Surrogate-model predictions

[ML-HSE06] zinc-blende GaAs in F-43m, Se–vacancy complex (SeAs–VAs): binding energy E_b (energy cost of separating the pair) for Se_As^1+ + V_As^1- → (Se_As–V_As)^0 = 0.55 eV
[ML-HSE06] cubic GaP, Mg–Ta complex (MgGa–TaGa): binding energy E_b (energy cost of separating the pair) for neutral defects = 1.75 eV
[ML-r²SCAN] tetragonal SnO in P4/nmm, Si_i migration, charge state +2: migration barrier = 1.05 eV
[ML-predicted HSE06] β-Si3N4, P–Sn complex (PSi–SnSi) (remark: shallow levels aren't counted): transition level (3−/5−) above E_v = 5.63 eV
[ML-estimated HSE06] diamond cubic Si, Pd–Fe complex (Pd_Si–Fe_i): binding energy E_b (energy cost of separating the pair) for neutral defects = 0.98 eV
[estimated HSE06] β-Ga2O3, C–F complex (C_i–F_i): binding energy E_b (energy cost of separating the pair) for C_i^2+ + F_i^1- → (C_i–F_i)^1+ = 1.59 eV
[estimated r²SCAN] ordered zinc-blende InGaAs2 in P-4m2, Pd_i migration, charge state +2: migration barrier = 0.49 eV
[ML-predicted HSE06] monoclinic HfO2, Cu–Li complex (Cu_i–Li_i): binding energy E_b (energy cost of separating the pair) for Fermi level at the conduction band minimum = 0.32 eV
[ML-estimated HSE06] α-quartz SiO2 in P3221, Sn on Si's site next to interstitial Fe (remark: shallow levels aren't counted): donor level (1+/0) below E_c = 4.06 eV
[surrogate HSE06] cubic Y2O3, Nb–vacancy complex (NbY–VO): binding energy E_b (energy cost of separating the pair) for Nb_Y^1+ + V_O^1+ → (Nb_Y–V_O)^2+ = 0.12 eV
[ML-predicted HSE06] α-Al2O3, P–Sr complex (PAl–SrAl) (remark: shallow levels aren't counted): triple donor level (3+/2+) above E_v = 0.19 eV
[estimated HSE06] hexagonal La2O3 in P-3m1, Hf on La's site next to Te on O's site: binding energy E_b (energy cost of separating the pair) for neutral defects = 0.93 eV
[ML-predicted HSE06] wurtzite BeO, Ta–Zr complex (TaBe–ZrBe) (remark: shallow levels aren't counted): double donor level (2+/1+) below E_c = 4.32 eV
[ML-predicted HSE06] diamond-cubic Ge in Fd-3m, Bi on Ge's site next to Te on Ge's site (remark: shallow levels aren't counted): transition level (3+/1+) above E_v = 0.24 eV
[ML-predicted HSE06] rutile SnO2, Ca–Na complex (CaSn–NaSn): binding energy E_b (energy cost of separating the pair) for Ca_Sn^0 + Na_Sn^0 → (Ca_Sn–Na_Sn)^0 = 2.11 eV
[estimated HSE06] monoclinic ZrO2 in P21/c, Si–Cr complex (Si_O–Cr_i) (remark: shallow levels aren't counted): transition level (5+/4+) above E_v = 2.37 eV
[ML-HSE06] quartz-type GeO2, Mg–Ti complex (MgGe–TiGe): binding energy E_b (energy cost of separating the pair) for neutral defects = 0.7 eV
[ML-HSE06] B1 MgO, Hf–Li complex (HfMg–LiMg): binding energy E_b (energy cost of separating the pair) for Fermi level at the conduction band minimum = 0.22 eV
[ML-HSE06] In2O3 in Ia-3, Ni migration by the interstitial mechanism, bixbyite, charge +4: migration barrier = 1.44 eV
[ML-estimated HSE06] wurtzite AlN in P63mc, Fe–Hf complex (FeAl–HfAl) (remark: shallow levels aren't counted): acceptor level (0/1−) above E_v = 5.11 eV
[ML-HSE06] HfZrO4 in Pc, Fe on Zr's site next to Sr on Zr's site, an ordered alloy: binding energy E_b (energy cost of separating the pair) for neutral defects = 0.78 eV
[ML-predicted HSE06] sinoite (Si2N2O), La–Cr complex (La_Si–Cr_i): binding energy E_b (energy cost of separating the pair) for La_Si^1- + Cr_i^0 → (La_Si–Cr_i)^1- = 0.56 eV
[estimated HSE06] C in Fd-3m, Be–Cl complex (BeC–ClC) (remark: shallow levels aren't counted): double donor level (2+/1+) above E_v = 0.37 eV
[ML-estimated HSE06] sphalerite-type CdTe, Li–Zn complex (LiCd–ZnCd): binding energy E_b (energy cost of separating the pair) for Li_Cd^1- + Zn_Cd^0 → (Li_Cd–Zn_Cd)^1- = 0.01 eV